Machine-learning estimates, not calculations

{"compound": "orthorhombic PbBi2S4(001) grown on cubic Na2Se(111)", "method": "surrogate r2SCAN+rVV10", "W_sep [J/m2]": 0.35}
{"compound": "λ-NdBO3(101) grown on ferroelectric orthorhombic ZrO2(100)", "method": "surrogate r2SCAN+rVV10", "W_sep [J/m2]": 1.65}